{"formula": "amorphous SiO2/HfO2 with an oxide layer of W", "xc": "ML-r2SCAN meta-GGA", "remark": "a learned potential made the glass; this method failed a lab check; the HfO2 is largely crystalline", "gate threshold voltage shift [V]": -0.222}
{"formula": "a-SiO₂/a-HfO₂ (oxide layer: 50% Ca + 50% Ho)", "xc": "ML-r2SCAN meta-GGA", "remark": "a learned potential made the glass; this method failed a lab check; the HfO2 is largely crystalline", "gate threshold voltage shift [V]": -0.639}